A fitted model's guesses for known or invented materials (not first-principles results)

Al4GeSiS2 in Cm / ML-r²SCAN+rVV10 / estimated bandgap energy 0.99 eV
crystalline RhW/HfO2 interface / ML-r2SCAN meta-GGA (remark: a learned potential made the glass) / unrelaxed work of separation 2.60 J m-2